Task: estimate the ML-r²SCAN with HSE06's shift result for a-Si-Ca-Zr-Zn-O (cation ratio Si:Ca:Zr:Zn = 65:19:9:7) (remark: a learned potential made the glass; this method failed a lab check).
Answer: predicted Tauc gap 6.0 eV

Q: What does ML-r²SCAN with HSE06's shift give for amorphous indium-germanium-selenium (20 at.% In, 53 at.% Ge and 27 at.% Se) (remark: a learned potential made the glass; this method failed a lab check)?
A: The predicted Tauc gap is 0.4 eV.

Task: estimate the ML-r²SCAN with HSE06's shift result for a-Zn₄₁.₈Ge₉.₂O₂₇N₂₂.₁ (remark: a learned potential made the glass; this method failed a lab check).
Answer: predicted Tauc gap 2.1 eV

Task: estimate the ML-r²SCAN with HSE06's shift result for a-Hf-Zr-Y-Si-O (cation ratio Hf:Zr:Y:Si = 56:23:12:9) (remark: a learned potential made the glass; this method failed a lab check).
Answer: predicted Tauc gap 5.4 eV

Q: What does ML-r²SCAN with HSE06's shift give for a-Si₃₀.₈P₈.₇O₁₄.₅N₄₅.₉ (remark: a learned potential made the glass; this method failed a lab check)?
A: The predicted Tauc gap is 4.8 eV.

Q: What does ML-r²SCAN with HSE06's shift give for a-Sn₂₉.₇Ca₁₂.₇O₂₈.₈N₂₈.₈ (remark: a learned potential made the glass; this method failed a lab check)?
A: The predicted Tauc gap is 2.1 eV.

Task: estimate the ML-r²SCAN with HSE06's shift result for a-Hf-La-Ta-O (cation ratio Hf:La:Ta = 65:25:10) (remark: a learned potential made the glass; this method failed a lab check).
Answer: predicted Tauc gap 5.2 eV

Q: What does ML-r²SCAN with HSE06's shift give for a-Zr-Y-La-Hf-O (cation ratio Zr:Y:La:Hf = 53:22:16:9) (remark: a learned potential made the glass; this method failed a lab check)?
A: The predicted Tauc gap is 5.2 eV.

Q: What does ML-r²SCAN with HSE06's shift give for amorphous Sr-doped HfO₂ (22 cation % Sr) (remark: a learned potential made the glass; this method failed a lab check)?
A: The predicted Tauc gap is 5.5 eV.

Task: estimate the ML-r²SCAN with HSE06's shift result for a-Al-Zr-Lu-Ba-O (cation ratio Al:Zr:Lu:Ba = 69:16:12:3) (remark: a learned potential made the glass; this method failed a lab check).
Answer: predicted Tauc gap 5.6 eV

Task: estimate the ML-r²SCAN with HSE06's shift result for amorphous Zn22As60Se14S4 (remark: a learned potential made the glass; this method failed a lab check).
Answer: predicted Tauc gap 1.2 eV

Task: estimate the ML-r²SCAN with HSE06's shift result for a-B₄₃.₅O₃₉N₁₇.₅ (remark: a learned potential made the glass; this method failed a lab check).
Answer: predicted Tauc gap 5.5 eV

Task: estimate the ML-r²SCAN with HSE06's shift result for amorphous Hf63Zn25B12 oxide (remark: a learned potential made the glass; this method failed a lab check).
Answer: predicted Tauc gap 5.2 eV

Task: estimate the ML-r²SCAN with HSE06's shift result for amorphous indium-germanium-arsenic-tellurium (3 at.% In, 11 at.% Ge, 24 at.% As and 62 at.% Te) (remark: a learned potential made the glass; this method failed a lab check).
Answer: predicted Tauc gap 0.7 eV

Q: What does ML-r²SCAN with HSE06's shift give for amorphous B/Sr-doped La₂O₃ (8 cation % B and 4 cation % Sr) (remark: a learned potential made the glass; this method failed a lab check)?
A: The predicted Tauc gap is 4.9 eV.

Q: What does ML-r²SCAN with HSE06's shift give for amorphous magnesium-gallium-selenium (37 at.% Mg, 14 at.% Ga and 49 at.% Se) (remark: a learned potential made the glass; this method failed a lab check)?
A: The predicted Tauc gap is 2.4 eV.

Task: estimate the ML-r²SCAN with HSE06's shift result for amorphous Ge50Ta50 (remark: a learned potential made the glass; this method failed a lab check).
Answer: predicted Tauc gap 2.4 eV

Task: estimate the ML-r²SCAN with HSE06's shift result for amorphous Hf56Al20Ba14Y10 oxide (remark: a learned potential made the glass; this method failed a lab check).
Answer: predicted Tauc gap 5.6 eV

Task: estimate the ML-r²SCAN with HSE06's shift result for amorphous arsenic-phosphorus-selenium (18 at.% As, 13 at.% P and 69 at.% Se) (remark: a learned potential made the glass; this method failed a lab check).
Answer: predicted Tauc gap 1.6 eV

Task: estimate the ML-r²SCAN with HSE06's shift result for a-Al₂₅Bi₁₆.₇O₅₀.₂N₈.₂ (remark: a learned potential made the glass; this method failed a lab check).
Answer: predicted Tauc gap 3.4 eV

Q: What does ML-r²SCAN with HSE06's shift give for amorphous Sn79In12W9 oxide (remark: a learned potential made the glass; this method failed a lab check)?
A: The predicted Tauc gap is 2.7 eV.

Q: What does ML-r²SCAN with HSE06's shift give for amorphous As23Ge19Si58 (remark: a learned potential made the glass; this method failed a lab check)?
A: The predicted Tauc gap is 1.1 eV.

Q: What does ML-r²SCAN with HSE06's shift give for a-Al-Ti-La-O (cation ratio Al:Ti:La = 42:35:23) (remark: a learned potential made the glass; this method failed a lab check)?
A: The predicted Tauc gap is 4.5 eV.

Q: What does ML-r²SCAN with HSE06's shift give for a-Si-La-O (cation ratio Si:La = 51:49) (remark: a learned potential made the glass; this method failed a lab check)?
A: The predicted Tauc gap is 6.3 eV.

Q: What does ML-r²SCAN with HSE06's shift give for amorphous La50Si31Ta19 oxynitride with 16% N (remark: a learned potential made the glass; this method failed a lab check)?
A: The predicted Tauc gap is 4.3 eV.

Task: estimate the ML-r²SCAN with HSE06's shift result for a-Hf-Sc-Si-O (cation ratio Hf:Sc:Si = 73:20:7) (remark: a learned potential made the glass; this method failed a lab check).
Answer: predicted Tauc gap 5.5 eV

Task: estimate the ML-r²SCAN with HSE06's shift result for a-Al-Hf-Ta-Sc-O (cation ratio Al:Hf:Ta:Sc = 42:25:17:16) (remark: a learned potential made the glass; this method failed a lab check).
Answer: predicted Tauc gap 5.1 eV

Q: What does ML-r²SCAN with HSE06's shift give for amorphous Ca-doped In₂O₃ (20 cation % Ca) (remark: a learned potential made the glass; this method failed a lab check)?
A: The predicted Tauc gap is 2.3 eV.

Task: estimate the ML-r²SCAN with HSE06's shift result for amorphous Nb51Co49 oxide (remark: a learned potential made the glass; this method failed a lab check).
Answer: predicted Tauc gap 4.0 eV

Task: estimate the ML-r²SCAN with HSE06's shift result for amorphous Sb22Ge19Te47Se12 (remark: a learned potential made the glass; this method failed a lab check).
Answer: predicted Tauc gap 0.7 eV

Q: What does ML-r²SCAN with HSE06's shift give for a-Si-K-B-O (cation ratio Si:K:B = 64:21:15) (remark: a learned potential made the glass; this method failed a lab check)?
A: The predicted Tauc gap is 6.7 eV.

Task: estimate the ML-r²SCAN with HSE06's shift result for a-Mg-B-Al-O (cation ratio Mg:B:Al = 47:31:22) (remark: a learned potential made the glass; this method failed a lab check).
Answer: predicted Tauc gap 5.6 eV